Machine-learning estimates for possibly hypothetical materials

[ML-r2SCAN] monoclinic Ga2Nb3Mg4 in C2/m: shear modulus = 47.7 GPa
[ML-r2SCAN] orthorhombic Al7Ni5Sc in Imm2: shear modulus = 93 GPa
[ML-r²SCAN+rVV10] monoclinic SnBAsO6 in Cm: shear modulus = 85 GPa
[ML-r²SCAN+rVV10] monoclinic Nb2SnIn2O6 in C2/m: shear modulus = 30.3 GPa
[ML-r2SCAN] tetragonal MnLiSb in P4/nmm: shear modulus = 24.4 GPa
[ML-r2SCAN] Pt5GeCr in P4/mmm: shear modulus = 76 GPa
[ML-r2SCAN] triclinic Ag4ZnSrCs4As4 in P-1: shear modulus = 9.4 GPa
[ML-r²SCAN+rVV10] tetragonal Bi2TlTe in P4/mmm: shear modulus = 13.9 GPa
[ML-r2SCAN] tetragonal Sc3Hf18Ge2C19 in I4/m: shear modulus = 165 GPa
[ML-r2SCAN] BaN6Te in R3c: shear modulus = 7.5 GPa
[ML-r²SCAN+U] Mn7V4Fe7As4O40 in Cc: shear modulus = 59 GPa
[ML-r2SCAN] rhombohedral Ga7Ni8Ge in R3: shear modulus = 72 GPa